* CrPrGe₃ (101̄0) in P6₃/mmc, No. 194: ML-RPBE O adsorption energy (RPBE) -0.67 eV
* Cd₈Cr₁₆C₁₁ (0001) in R3̄m, No. 166: an ML model of the study of adsorption in HSE06+D4 (starting from r2SCAN's structures) energy change on oxygen adsorption using the HSE06 hybrid functional with Grimme's D4 dispersion 1.75 eV
* Ag₃V₄Ba₃ (0001) in R3m, No. 160: ML-r2SCAN E_ads(C) from r2SCAN 3.18 eV
* Ni₆Al₂Zr₄Tb₃ (101̄1) in P6̄m2, No. 187: an ML model of the study of adsorption in HSE06 (starting from r2SCAN's structures) HSE06 adsorption energy of CO -2.73 eV
* GaZnPdIr (111) in P4mm, No. 99: an ML model of the study of adsorption in HSE06+D4 (starting from r2SCAN's structures) OH adsorption energy (HSE06+D4) -0.16 eV
* Ta₂Ba₂O₇ (100) in Cmcm, No. 63: an ML model of the study of adsorption in HSE06 (starting from r2SCAN's structures) HSE06 adsorption energy of OH 1.19 eV
* YSbSe (100) in P4/nmm, No. 129: ML-RPBE C adsorption energy (RPBE) 4.31 eV
* BCuAl2Te4 in I-4, (102) surface: an ML model of the study of adsorption in HSE06 (starting from r2SCAN's structures) HSE06 adsorption energy of CO -0.89 eV